Calculated results with some random noise added

| Formula | Symmetry | System | Functional | Remark | Result |
|---|---|---|---|---|---|
| monoclinic HfO$_{2}$ | - | Sr$_{Hf}$–Sr$_{Hf}$ complex | approximate HSE06 | - | complex binding energy for (Sr$_{Hf}$-Sr$_{Hf}$)$^{4-}$ formed from Sr$_{Hf}^{2-}$ + Sr$_{Hf}^{2-}$ (energy released on pairing) -0.82 eV |
| alpha-Al$_{2}$O$_{3}$ | - | V$_{O}$–N$_{O}$ complex | approximate HSE06 | - | complex binding energy for (N$_{O}$-V$_{O}$)$^{3+}$ formed from N$_{O}^{1+}$ + V$_{O}^{2+}$ (energy released on pairing) 0.38 eV |
| wurtzite GaN | - | F$_{i}$–Zn$_{Ga}$ complex | approximate HSE06 | Zn_Ga–F_i(+1) can rearrange into a lower defect; Zn_Ga–F_i can rearrange into a lower defect; F_i can rearrange into a lower defect | complex binding energy for (Zn$_{Ga}$-F$_{i}$)$^{1+}$ formed from Zn$_{Ga}^{0}$ + F$_{i}^{1+}$ (energy released on pairing) 0.77 eV |
| β-Ga2O3 | C2/m | C on O's site next to a vacancy of O | approximate HSE06 | the host may rearrange around C_O–v_O(+4); the host may rearrange around C_O(+2) | complex binding energy for (C$_{O}$-V$_{O}$)$^{4+}$ formed from C$_{O}^{2+}$ + V$_{O}^{2+}$ (energy released on pairing) -0.51 eV |
| 4H-SiC | P63mc | N on C's site next to O on C's site | approximate HSE06 | - | complex binding energy for (N$_{C}$-O$_{C}$)$^{1+}$ formed from N$_{C}^{1+}$ + O$_{C}^{0}$ (energy released on pairing) 0.32 eV |
| cubic CdTe | - | H$_{i}$–P$_{Te}$ complex | approximate HSE06 | - | complex binding energy for (P$_{Te}$-H$_{i}$)$^{0}$ formed from P$_{Te}^{1-}$ + H$_{i}^{1+}$ (energy released on pairing) 1.23 eV |
| Cu2O | Pn-3m | Zn on Cu's site next to a vacancy of Cu | approximate HSE06 | - | complex binding energy for n-type limit, E$_{F}$ = E$_{c}$ (energy released on pairing) 1.06 eV |
| monoclinic ordered Hf$_{0.5}$Zr$_{0.5}$O$_{2}$ | Pc, no. 7 | O$_{i}$–Si$_{Hf}$ complex, alloy in an ordered configuration | approximate HSE06 | - | complex binding energy for (Si$_{Hf}$-O$_{i}$)$^{0}$ formed from Si$_{Hf}^{0}$ + O$_{i}^{0}$ (energy released on pairing) 1.04 eV |